Rough figures, taken from calculations and perturbed at random.

Note on a bilayer with tin selenide on top of BiBrTe (remark: this method failed a lab check: barrier for holes): valence band step from the top layer to the bottom layer with approximate r2SCAN+rVV10 with HSE06 band edges is -1.7 eV.
As for a bilayer with tin disulfide on top of In2Se3-oct (remark: this method failed a lab check: barrier for holes), the valence band step from the top layer to the bottom layer with approximate r2SCAN+rVV10 with HSE06 band edges comes out at 0.7 eV.
As for Sb2Te2Se on MoS2 (remark: this method failed a lab check: barrier for holes), the valence band step from the top layer to the bottom layer with approximate r2SCAN+rVV10 with HSE06 band edges comes out at about -1.13 eV.
According to approximate r2SCAN+rVV10 with HSE06 band edges, the valence band step from the top layer to the bottom layer for a bilayer with ZnPS3 on top of In2Se3-oct (remark: this method failed a lab check: barrier for holes) equals 0.26 eV.
